Estimates from a network trained on simulations for real and hypothetical materials (not first-principles results).

ML-r2SCAN run on amorphous Hf40P27Si23La10 oxynitride with 50% N (remark: a learned potential made the glass) finished: static relative permittivity = 14.8
ML-r2SCAN run on amorphous Ga0.33As0.18Se0.49 (remark: a learned potential made the glass) finished: static relative permittivity = 12.3